Crystal; Symmetry; Case; Method; Remark; Result
LaPdAu2; Pmmn, #59; -; ML-r2SCAN; -; energy of formation -0.79 eV/atom
WSi2(110)/1L-ZrSe3; -; -; ML-r²SCAN+rVV10; -; unrelaxed work of separation 1.57 J/m²
La2AuZn4Si3; P-4m2, #115; V_Zn^0 defect, Zn-rich; ML-r2SCAN; -; defect formation energy 0.53 eV
La6Cu2Te2As5P; P-4m2, #115; -; ML-r²SCAN+rVV10; -; energy of formation -1.47 eV/atom
wurtz-stannite Cu2HgSiS4; -; Mg_Cu defect; ML-r²SCAN with HSE06 band edges; further charges may be stable; transition level above valence band (+1/0) 1.60 eV
Pb(001) on CaSnO3(001) (orthorhombic perovskite structure); -; -; ML-r²SCAN+rVV10 with HSE06 band edges; -; electron barrier 0.67 eV
Ag2MoBr6; R-3, #148; -; ML-HSE06; -; estimated band gap 0.24 eV
YbFe3SbPdAu9; Pnma, #62; -; ML-r2SCAN; -; energy of formation -0.16 eV/atom
SrCrO3; Pm-3m, #221; V_O^0 defect, O-rich; ML-r²SCAN+U; -; defect formation energy 1.97 eV
β-Al1.25Ga0.75O3/β-Al1.5In0.5O3 on β-Al0.25In0.25Ga1.5O3(010); -; -; an ML model of a dielectric-dependent hybrid with spin–orbit coupling; this method failed a lab check; hole barrier from the first layer into the second 0.19 eV
Pnma GeS(100) on Pnma Sb2Se3(100); -; -; ML-r²SCAN+rVV10 with HSE06 band edges; -; valence offset (film less substrate) 0.47 eV
FeCd2CoO4; I-4, #82; -; ML-r²SCAN+U; -; shear modulus 22.9 GPa
K(110) on Pd2Si(10−11) (Fe2P structure); -; -; ML-r²SCAN+rVV10; this method failed a lab check; work of separation 1.25 J/m²
P-3m1 CaCd2P2(0001) on top of Pnma CaSnO3(001); -; -; ML-r²SCAN+rVV10 with HSE06 band edges; -; valence offset (film less substrate) 3.03 eV
HfGa2 on ZnSe(110); -; -; ML-r²SCAN with HSE06 band edges; this method failed a lab check; electron barrier 0.76 eV
ScAl3As5H3O15; P-1, #2; -; ML-r2SCAN; -; estimated band gap 4.65 eV
Pm-3m NdB6(111)/Fm-3m CaS(100) stack; -; -; ML-r²SCAN+rVV10 with HSE06 band edges; "this method failed a lab check; 4f levels left out"; electron barrier 1.06 eV
SrNiSb; P63/mmc, #194; -; ML-r2SCAN; -; estimated band gap 0.00 eV
Pnma Ca2Si(011) on I-4 ZnAl2Se4(100); -; -; ML-r²SCAN+rVV10; this method failed a lab check; work of separation 1.33 J/m²
WCrCoIr; Pmmm, #47; (001) facet; ML-r2SCAN; -; work function 4.67 eV
HfCo3Ir4; P4/mmm; -; ML-r2SCAN; -; bulk modulus 251 GPa
Ca9Cu2Sn9Bi6Pt; I-4m2, #119; -; ML-r²SCAN+rVV10; -; shear modulus 25.6 GPa
Pnma YScO3(001) on F-43m InAs(110); -; -; ML-r²SCAN+rVV10; this method failed a lab check; work of separation 1.04 J/m²
amorphous Si0.56C0.22O0.06H0.16 (2.474 g/cm3); -; -; ML-r2SCAN; a learned potential made the glass; static dielectric constant 12.9
CdSbS2Cl; Pnma, #62; Ti_Sb defect, growth conditions giving the lowest defect formation energy; ML-r²SCAN with HSE06 band edges; further charges may be stable; formation energy with Fermi level in mid gap 1.15 eV
Na2MgGeS4; I-4, #82; (101) facet; ML-r²SCAN+rVV10; -; ionization energy 5.37 eV
MoN2; P-6m2, #187; -; ML-HSE06; -; estimated band gap 1.43 eV
Ba3Sc3NiBiO10; Cmcm, #63; 300 K; ML-r2SCAN; -; isotopically pure lattice thermal conductivity 2.77 W/(m K)
amorphous Si63Al23La14 oxynitride with 33% N; -; -; ML-r2SCAN; a learned potential made the glass; formation energy -2.41 eV/atom
amorphous silicon titanium oxynitride (Ti/(Si+Ti) = 0.34, N/(N+O) = 0.39); -; -; an ML model of a learned potential; -; density 3.11 g/cm³
Ca3La6MgSn12; Pm-3, #200; V_La^0 defect, La-rich; ML-r2SCAN; -; defect formation energy 3.25 eV
CeZnPO; R-3m; at 300 K; ML-r2SCAN; -; isotopically pure lattice thermal conductivity 7.8 W/(m K)